Neural-network predictions for materials that may not exist (not simulated directly).

ML-r²SCAN+rVV10 gives I-42d ZnCN2(110) on F-43m CuI(110) an interfacial dipole of 0.1 eV.